tetragonal VO(SeO4) (No. 85), (001)-oriented surface
functional: ML-r2SCAN+U+rVV10
predicted gap at face: 1.40 eV

orthorhombic BiAsSe3 (101) (No. 62)
functional: ML-r2SCAN+rVV10
predicted gap at face: 0.54 eV

SrAlBO4 (P-1), (114) surface
functional: ML-r²SCAN
predicted gap at face: 4.51 eV

orthorhombic K2Cu(CO3)2 (100) (No. 43)
functional: ML-r²SCAN
predicted gap at face: 1.09 eV

trigonal Mg3Po6F11 (0001) (No. 164)
functional: ML-r²SCAN
predicted gap at face: 0.45 eV

Sr2NiTeO6 (R-3m), (11-20) surface
functional: ML-r2SCAN+U
predicted gap at face: 2.71 eV

tetragonal GaPO4 (100) (No. 82)
functional: ML-r²SCAN
predicted gap at face: 4.26 eV

tetragonal Hf2F3 (101) (No. 114)
functional: ML-r²SCAN
predicted gap at face: 0.32 eV

ZnTe (P6422), (10-11) surface
functional: ML-r2SCAN+rVV10
predicted gap at face: 1.03 eV

monoclinic SbYS3 (111) (No. 11)
functional: ML-r2SCAN+rVV10
predicted gap at face: 0.95 eV

monoclinic ScTaO4 (010) (No. 13)
functional: ML-r²SCAN
predicted gap at face: 4.54 eV

rhombohedral K2Be2SnF8 (01-12) (No. 166)
functional: ML-r²SCAN
predicted gap at face: 4.90 eV

monoclinic KAl5S8 (20-1) (No. 12)
functional: ML-r²SCAN
predicted gap at face: 2.45 eV

monoclinic Na2BaMg(PO4)2 (001) (No. 15)
functional: ML-r²SCAN
predicted gap at face: 4.91 eV

InGa3S4 (P3m1), (11-20) surface
functional: ML-r²SCAN
predicted gap at face: 1.32 eV

cubic SrZn4S5 (110) (No. 198)
functional: ML-r2SCAN+rVV10
predicted gap at face: 2.50 eV